# Approximate values from a learned model for materials that may not exist (not calculations)

Compound, Symmetry, Method, Elastic constant C12 [GPa]
dicesium oxide (Cs₂O), Fm3̄m, ML-r2SCAN+rVV10, 17
GdLuO₂, R3̄m, ML-DFT (r2SCAN), 73
Al27Zn9Rh8, P21/c, ML-DFT (r2SCAN), 75
Na2NbAgSb2O9, P4/nmm, ML-DFT (r2SCAN), 87
PuCoS₄, Cmmm, ML-DFT (r2SCAN), 27
Rb₆Ag₁₃SbP₂S₁₅, C2, ML-r2SCAN+rVV10, 22
Sc₄Cr₆B₄C₃, Amm2, ML-DFT (r2SCAN), 96
Ag₃Pd₄Ga₂, P3̄m1, ML-DFT (r2SCAN), 119